Rough figures, taken from calculations and perturbed at random

crystal	space group	case	theory	remark	result
bulk 2H-MoS2	-	interstitially diffusing La [+3]	approximate r2SCAN	r2SCAN's barrier changed by -0.38 eV from the smaller supercell to the larger, so it may not be converged in the cell's size	activation energy for migration (within the (0 0 1) plane) 1.38 eV
HfO2	Pca21	migration of interstitial Mo, polar orthorhombic, charge +2	approximate r2SCAN	If the spin changes on the way, to 2 unpaired electrons, the barrier in r2SCAN could be as low as 2.79 eV; If the spin changes on the way, to 2 unpaired electrons, the barrier in HSE06 could be as low as 2.98 eV	migration barrier (along [1 0 0]) 2.58 eV
MgO	-	Na(Mg) diffusing via V(Mg) carrying total charge -3, rock-salt	approximate r2SCAN	The guest and the vacancy have formal charges of one sign, so they may repel, and be kept together only by the definition	hopping barrier for long-range diffusion (in all three dimensions) 1.34 eV
GaAs	F-43m	Mo_i(0), zinc-blende	approximate r2SCAN	If the spin changes on the way, to 4 unpaired electrons, the barrier in r2SCAN could be as low as 1.26 eV; If the spin changes on the way, to 4 unpaired electrons, the barrier in HSE06 could be as low as 1.27 eV; If the spin changes on the way, to 2 unpaired electrons, the barrier in r2SCAN in the smaller cell could be as low as 1.69 eV	kinetic barrier to long-range diffusion (in all three dimensions) 1.7 eV
zinc-blende InP	-	mobile interstitial Hf carrying total charge +2	approximate r2SCAN	-	migration barrier (in all three dimensions) 1.16 eV
bulk 2H-WSe2	-	Zn(i), q = 0	approximate HSE06	-	migration barrier (within the (0 0 1) plane) 1.24 eV
diamond	-	Ni_i^0	approximate HSE06	-	energy barrier for diffusion (excluding formation) (in all three dimensions) 0.49 eV
Al	-	diffusing He interstitials, fcc	approximate r2SCAN	-	migration enthalpy (in all three dimensions) 0.57 eV